Rough figures, taken from calculations and perturbed at random

* wurtzite GaN (P63mc, #186), Al_i diffusion, q = +3: approximate DFT-r2SCAN (0 0 1) in-plane migration barrier 1.35 eV
* α-quartz GeO2 (P3121, #152), vacancy-mediated carbon diffusion on the oxygen sublattice, q = 0, unpaired electrons: 2: approximate DFT-r2SCAN 3D migration barrier 2.19 eV
* diamond-cubic C (Fd-3m, #227), Fe_i diffusion, q = 0, unpaired electrons: 2: approximate DFT-r2SCAN 3D migration barrier 1.49 eV